Predictions of a model fitted to DFT for real and hypothetical materials (not simulated directly)

Ge/In0.25Al0.75As0.3125P0.6875 on AlAs(110)
functional: ML-HSE06 + SOC
estimated energy gap of Ge: 0.67 eV

magnesium selenide–InAs1−xSbx (x = 0.4375) heterointerface on a (110) In0.375Al0.625As substrate
functional: ML-HSE06 + SOC
estimated energy gap of MgSe: 3.58 eV

In0.125Ga0.875As0.125Sb0.875–InxAl1−xAs (x = 0.6875) heterointerface on a (001) In0.5Al0.5As substrate
functional: ML-HSE06 + SOC
estimated energy gap of In0.125Ga0.875As0.125Sb0.875: 0.495 eV

InxAl1−xN (x = 0.375)–AlxGa1−xN (x = 0.0625) heterointerface on a (10−10) GaN substrate
functional: ML-HSE06 + SOC
estimated energy gap of In0.375Al0.625N: 2.80 eV

AlAs1−xSbx (x = 0.25)–In0.625Ga0.375As0.0625P0.9375 heterointerface on a (001) GaAs substrate
functional: ML-HSE06 + SOC
estimated energy gap of AlAs0.75Sb0.25: 1.40 eV

AlxGa1−xP (x = 0.125)–HgxMg1−xSe (x = 0.6875) heterointerface on a (001) ZnSe substrate
functional: ML-HSE06 + SOC
estimated energy gap of Al0.125Ga0.875P: 1.70 eV

InxAl1−xAs (x = 0.1875)–Zn0.875Mg0.125S0.0625Se0.9375 heterointerface on a (110) In0.1875Al0.8125As substrate
functional: ML-HSE06 + SOC
estimated energy gap of In0.1875Al0.8125As: 1.99 eV

InxAl1−xP (x = 0.5625)–MgS1−xSex (x = 0.375) heterointerface on a (110) AlAs0.5P0.5 substrate
functional: ML-HSE06 + SOC
estimated energy gap of In0.5625Al0.4375P: 1.84 eV

aluminum nitride–In0.25Al0.375Ga0.375N heterointerface on a (10−10) GaN substrate
functional: ML-HSE06 + SOC
estimated energy gap of AlN: 4.87 eV

In0.5Al0.125Ga0.375Sb/In0.8125Ga0.1875Sb on InSb(110)
functional: ML-HSE06 + SOC
estimated energy gap of In0.5Al0.125Ga0.375Sb: 0.158 eV

Al0.125Ga0.875As0.5625P0.4375/Si0.75Ge0.25 on GaAs(110)
functional: ML-HSE06 + SOC
estimated energy gap of Al0.125Ga0.875As0.5625P0.4375: 1.72 eV

Ge1−xSnx (x = 0.03125)–germanium heterointerface on a (001) Si0.125Ge0.875 substrate
functional: ML-HSE06 + SOC
estimated energy gap of Ge0.96875Sn0.03125: 0.60 eV

In0.25Al0.75P0.4375Sb0.5625–InxGa1−xAs (x = 0.625) heterointerface on a (110) InP substrate
functional: ML-HSE06 + SOC
estimated energy gap of In0.25Al0.75P0.4375Sb0.5625: 1.32 eV

germanium–Si1−xGex (x = 0.6875) heterointerface on a (001) ZnSe substrate
functional: ML-HSE06 + SOC
estimated energy gap of Ge: 0.69 eV

InxGa1−xP (x = 0.125)–AlAs1−xPx (x = 0.1875) heterointerface on a (110) GaAs substrate
functional: ML-HSE06 + SOC
estimated energy gap of In0.125Ga0.875P: 1.82 eV

Si0.71875Ge0.21875Sn0.0625/Si0.65625Ge0.34375 on Si(110)
functional: ML-HSE06 + SOC
estimated energy gap of Si0.71875Ge0.21875Sn0.0625: 0.58 eV

GaAs/MgS0.5Se0.5 on Ge(110)
functional: ML-HSE06 + SOC
estimated energy gap of GaAs: 1.28 eV

In0.25Ga0.75P/In0.125Ga0.875As on GaAs(001)
functional: ML-HSE06 + SOC
estimated energy gap of In0.25Ga0.75P: 1.93 eV

In0.375Al0.4375Ga0.1875N–InxGa1−xN (x = 0.125) heterointerface on a (10−10) GaN substrate
functional: ML-HSE06 + SOC
estimated energy gap of In0.375Al0.4375Ga0.1875N: 2.57 eV

GaSb/AlP0.4375Sb0.5625 on GaSb(001)
functional: ML-HSE06 + SOC
estimated energy gap of GaSb: 0.59 eV

ZnS1−xSex (x = 0.5625)–magnesium sulfide heterointerface on a (110) GaAs substrate
functional: ML-HSE06 + SOC
estimated energy gap of ZnS0.4375Se0.5625: 2.36 eV

InxAl1−xAs (x = 0.875)–Hg0.125Cd0.75Mg0.125S heterointerface on a (001) GaSb substrate
functional: ML-HSE06 + SOC
estimated energy gap of In0.875Al0.125As: 0.476 eV

Al0.8125Ga0.1875As0.0625Sb0.9375–In0.375Al0.625As0.6875Sb0.3125 heterointerface on a (110) CdSe0.6875Te0.3125 substrate
functional: ML-HSE06 + SOC
estimated energy gap of Al0.8125Ga0.1875As0.0625Sb0.9375: 1.32 eV

AlxGa1−xAs (x = 0.5625)–zinc selenide heterointerface on a (001) InP substrate
functional: ML-HSE06 + SOC
estimated energy gap of Al0.5625Ga0.4375As: 1.57 eV

In0.4375Al0.5625As0.75Sb0.25–InxGa1−xSb (x = 0.1875) heterointerface on a (001) AlSb substrate
functional: ML-HSE06 + SOC
estimated energy gap of In0.4375Al0.5625As0.75Sb0.25: 0.81 eV

zinc oxide–In0.0625Al0.75Ga0.1875N heterointerface on a (0001) GaN substrate
functional: ML-HSE06 + SOC
estimated energy gap of ZnO: 2.47 eV

In0.4375Ga0.5625As0.0625P0.9375/Hg0.0625Mg0.9375S0.9375Te0.0625 on In0.125Ga0.875As(001)
functional: ML-HSE06 + SOC
estimated energy gap of In0.4375Ga0.5625As0.0625P0.9375: 1.78 eV

InxGa1−xP (x = 0.1875)–In0.125Al0.5625Ga0.3125As0.4375Sb0.5625 heterointerface on a (001) GaAs substrate
functional: ML-HSE06 + SOC
estimated energy gap of In0.1875Ga0.8125P: 1.86 eV

Si1−xGex (x = 0.90625)–Si1−xGex (x = 0.5) heterointerface on a (001) GaP substrate
functional: ML-HSE06 + SOC
estimated energy gap of Si0.09375Ge0.90625: 0.67 eV

GaAs1−xSbx (x = 0.9375)–In0.5Al0.5As0.375P0.625 heterointerface on a (001) InP substrate
functional: ML-HSE06 + SOC
estimated energy gap of GaAs0.0625Sb0.9375: 0.65 eV

In0.4375Al0.5Ga0.0625As–GaAs1−xSbx (x = 0.625) heterointerface on a (001) GaAs substrate
functional: ML-HSE06 + SOC
estimated energy gap of In0.4375Al0.5Ga0.0625As: 1.53 eV

Si0.53125Ge0.46875/Si0.84375Ge0.15625 on Si(001)
functional: ML-HSE06 + SOC
estimated energy gap of Si0.53125Ge0.46875: 0.79 eV